Estimates from a network trained on simulations

Within ML-r2SCAN, paired Ga-on-Mg and Mg-on-Ga antisites in MgGa2O4 (magnesium gallium oxide) (No. 227) (charge: 0) is found to have a total energy change on exchanging the positions of two nearby atoms of 0.55 eV. Within ML-r2SCAN, Al and Ni on each other's sites in Co2Ni5Al (I4/mmm) (charge: 0) is found to have a total energy change on exchanging the positions of two nearby atoms of 0.29 eV. Within ML-r2SCAN, paired Y-on-Pd and Pd-on-Y antisites in Y3Pd5 (No. 55) (charge: 0) is found to have a total energy change on exchanging the positions of two nearby atoms of 2.12 eV. Paired Hf-on-Ca and Ca-on-Hf antisites in HfCa2S4 (No. 65) (charge: 0) was studied in ML-r2SCAN, where its total energy change on exchanging the positions of two nearby atoms equals 1.24 eV. Paired W-on-C and C-on-W antisites in ErHf3SiWC6 (No. 8) (charge: 0) was studied in ML-r2SCAN, where its total energy change on exchanging the positions of two nearby atoms equals 7.34 eV. Paired Li-on-Pu and Pu-on-Li antisites in PuLiF6 (No. 148) (charge: 0) was studied in ML-r2SCAN+U, where its total energy change on exchanging the positions of two nearby atoms equals 4.00 eV. Within ML-r2SCAN, paired Ga-on-Pt and Pt-on-Ga antisites in Ga2Pt (No. 225) (charge: 0) is found to have a total energy change on exchanging the positions of two nearby atoms of 1.98 eV. Paired C-on-P and P-on-C antisites in Hf6C4P (No. 63) (charge: 0) was studied in ML-r2SCAN, where its total energy change on exchanging the positions of two nearby atoms equals 2.61 eV. Within ML-r2SCAN, paired Ca-on-In and In-on-Ca antisites in Zr3In2Ca3O12 (No. 107) (charge: 0) is found to have a total energy change on exchanging the positions of two nearby atoms of 0.77 eV. Paired Rh-on-Co and Co-on-Rh antisites in Rh4Co3Ge (No. 139) (charge: 0) was studied in ML-r2SCAN, where its total energy change on exchanging the positions of two nearby atoms equals 0.13 eV. Paired Zn-on-Ag and Ag-on-Zn antisites in ZnAg2 (No. 190) (charge: 0) was studied in ML-r2SCAN, where its total energy change on exchanging the positions of two nearby atoms equals 0.20 eV. Fe and Zr on each other's sites in ZrFe8C7 (R-3m) (charge: 0) was studied in ML-r2SCAN, where its total energy change on exchanging the positions of two nearby atoms equals 2.58 eV. Paired Sc-on-Ho and Ho-on-Sc antisites in ScHo7O12 (No. 15) (charge: 0) was studied in ML-r2SCAN, where its total energy change on exchanging the positions of two nearby atoms equals -0.01 eV. Within ML-r2SCAN, paired Pt-on-C and C-on-Pt antisites in PtSc3C (No. 74) (charge: 0) is found to have a total energy change on exchanging the positions of two nearby atoms of 1.47 eV. Paired Ag-on-Pd and Pd-on-Ag antisites in Ag3Pd (No. 221) (charge: 0) was studied in ML-r2SCAN, where its total energy change on exchanging the positions of two nearby atoms equals 0.06 eV. Within ML-r2SCAN, paired Co-on-Sb and Sb-on-Co antisites in CoZrSb2 (No. 129) (charge: 0) is found to have a total energy change on exchanging the positions of two nearby atoms of 2.94 eV. Within ML-r2SCAN+rVV10, paired P-on-Sc and Sc-on-P antisites in Ti4ScP5 (No. 194) (charge: 0) is found to have a total energy change on exchanging the positions of two nearby atoms of 6.04 eV. Within ML-r2SCAN, paired Be-on-S and S-on-Be antisites in BeS (beryllium monosulfide) (No. 216) (charge: 0) is found to have a total energy change on exchanging the positions of two nearby atoms of 10.43 eV. Within ML-r2SCAN, paired B-on-Fe and Fe-on-B antisites in Fe3B4 (No. 71) (charge: 0) is found to have a total energy change on exchanging the positions of two nearby atoms of 4.15 eV. Paired Fe-on-Zn and Zn-on-Fe antisites in Fe2Zn3SiS8 (No. 39) (charge: 0) was studied in ML-r2SCAN, where its total energy change on exchanging the positions of two nearby atoms equals 0.37 eV. Cu and K on each other's sites in KCuVO4 (Imma) (charge: 0) was studied in ML-r2SCAN, where its total energy change on exchanging the positions of two nearby atoms equals 1.89 eV. Paired Au-on-Fe and Fe-on-Au antisites in AuNi6Fe2 (No. 12) (charge: 0) was studied in ML-r2SCAN, where its total energy change on exchanging the positions of two nearby atoms equals 0.14 eV. Cu and Al on each other's sites in Y2Cu2Al15 (R-3m) (charge: 0) was studied in ML-r2SCAN, where its total energy change on exchanging the positions of two nearby atoms equals 0.04 eV. Paired Cd-on-Zr and Zr-on-Cd antisites in ZrCdSi2O7 (No. 5) (charge: 0) was studied in ML-r2SCAN, where its total energy change on exchanging the positions of two nearby atoms equals 1.46 eV. Mo and W on each other's sites in W7MoS16 (P-6m2) (charge: 0) was studied in ML-r2SCAN+rVV10, where its total energy change on exchanging the positions of two nearby atoms equals -0.09 eV. Paired Si-on-Be and Be-on-Si antisites in phenakite (beryllium orthosilicate) (charge: 0) was studied in ML-r2SCAN, where its total energy change on exchanging the positions of two nearby atoms equals 3.17 eV. Paired Sb-on-Re and Re-on-Sb antisites in Re2Sb (No. 129) (charge: 0) was studied in ML-r2SCAN, where its total energy change on exchanging the positions of two nearby atoms equals 3.05 eV. Paired Cr-on-V and V-on-Cr antisites in Cr3VN (No. 129) (charge: 0) was studied in ML-r2SCAN, where its total energy change on exchanging the positions of two nearby atoms equals 0.60 eV. Paired Ca-on-Pb and Pb-on-Ca antisites in PbCa2P (No. 63) (charge: 0) was studied in ML-r2SCAN, where its total energy change on exchanging the positions of two nearby atoms equals 1.58 eV. Within ML-r2SCAN, paired Ag-on-Fe and Fe-on-Ag antisites in Fe2AgSeO6 (No. 15) (charge: 0) is found to have a total energy change on exchanging the positions of two nearby atoms of 0.99 eV. Within ML-r2SCAN, Zn and Pt on each other's sites in CaPtZn (I41md) (charge: 0) is found to have a total energy change on exchanging the positions of two nearby atoms of 0.84 eV. Within ML-r2SCAN+U, Cu and Ni on each other's sites in Cu3NiO(PO4)2 (P21/c) (charge: 0) is found to have a total energy change on exchanging the positions of two nearby atoms of 0.59 eV.